Surrogate-model predictions

| compound | symmetry | case | method | result |
|---|---|---|---|---|
| rutile GeO2 | P42/mnm | complex of the Be-on-Ge substitution and C on the O sublattice at nearest-neighbour separation | surrogate HSE06 | Fermi-level-dependent binding energy at the valence band's top 3.72 eV |
| bixbyite In2O3 | - | nearest-neighbor pair of N replacing an O atom and a Ba_In substitution | surrogate HSE06 | binding energy evaluated at the conduction band's bottom -0.84 eV |
| silicon | - | Cr_i-N_i pair | ML-estimated HSE06 | energy lowering upon pairing, Cr_i(+1) + N_i(-1) → Cr_i–N_i(0) 1.89 eV |
| monoclinic HfO2 | - | nearest-neighbour pair of a single Ta atom replacing Hf and a single Ti atom replacing Hf | surrogate HSE06 | energy gain upon Ta_Hf(+1) + Ti_Hf(+1) → Ta_Hf–Ti_Hf(+2) -0.12 eV |
| zinc-blende GaAs | - | C on As's site next to W on Ga's site | ML-HSE06 | energy lowering upon pairing, C_As(-1) + W_Ga(+2) → C_As–W_Ga(+1) 0.67 eV |
| θ-Al2O3 | - | 1NN complex of a single Na interstitial with Se at a site normally held by O | ML-predicted HSE06 | neutral-state association energy 0.35 eV |
| diamond | - | one O atom in place of a host C atom and interstitial Fe side by side | estimated HSE06 | charge-neutral pair binding energy 4.48 eV |
| germanium | - | In on Ge's site next to Pt on Ge's site | ML-estimated HSE06 | neutral-state association energy 0.77 eV |
| wurtzite GaN | - | interstitial N atom with Sn occupying one Ga site as its nearest neighbour | surrogate HSE06 | neutral binding energy 1.28 eV |
| monoclinic ZrO2 | - | Cd on the Zr sublattice in the first coordination shell of a single Hf atom replacing Zr | estimated HSE06 | energy lowering upon pairing, Cd_Zr(+1) + Hf_Zr(0) → Cd_Zr–Hf_Zr(+1) 0.03 eV |
| α-quartz SiO2 | - | nearest-neighbour configuration of a single Li atom replacing Si and H at an interstitial site | surrogate HSE06 | association energy for Li_Si(-2) + H_i(+1) → Li_Si–H_i(-1) 3.96 eV |
| 4H-SiC | P63mc | Cl on the C sublattice immediately neighbouring the Al_Si substitutional defect | ML-estimated HSE06 | binding energy of the neutral pair 3.68 eV |
| cubic BN | - | Cu at an interstitial site in the first coordination shell of an empty N lattice site | ML-HSE06 | binding energy (positive if they attract) (v_N(0) + Cu_i(+1) → v_N–Cu_i(+1)) 3.41 eV |
| C-type Sc2O3 | - | S_O-O_i complex | surrogate HSE06 | complex binding energy, S_O(0) + O_i(0) → S_O–O_i(0) 2.22 eV |
| sinoite (Si2N2O) | - | 1NN complex of an extra Ni atom between lattice sites with Sc at a site normally held by Si | surrogate HSE06 | binding energy (positive if they attract) (Sc_Si(-1) + Ni_i(-2) → Sc_Si–Ni_i(-3)) -0.45 eV |
| crystalline InGaZnO4, with Ga and Zn ordered in rows | - | Re replacing an In atom beside substitutional Ba on the In sublattice | ML-predicted HSE06 | E_B (neutral) 2.69 eV |
| zinc-blende SiGe | - | Be on Ge's site next to Sn on Ge's site, an ordered alloy | ML-estimated HSE06 | pair binding energy for a Fermi level at the valence band's top 0.04 eV |
| wurtzite AlN | - | vacancy of N next to interstitial Co | ML-HSE06 | charge-neutral pair binding energy 2.62 eV |
| α-SnO | P4/nmm | Zr_Sn substitutional defect immediately neighbouring one N atom in place of a host O atom | ML-estimated HSE06 | binding energy for all-neutral constituents 0.21 eV |
| β-Ga2O3 | - | Ga replacing an O atom paired with interstitial Li | ML-predicted HSE06 | binding energy of the complex formed via Ga_O(0) + Li_i(+1) → Ga_O–Li_i(+1) 0.29 eV |
| rutile TiO2 | P42/mnm | Sc on Ti's site next to a vacancy of O | ML-predicted HSE06 | binding energy (positive if they attract) (Fermi level at mid-gap) 0.03 eV |
| HfZrO4 | Pc | complex of the Ge-on-Zr substitution and the Cu-on-Hf substitution at nearest-neighbour separation, an ordered alloy | ML-predicted HSE06 | complex binding energy with E_F at the host's own trapped hole's level 0.43 eV |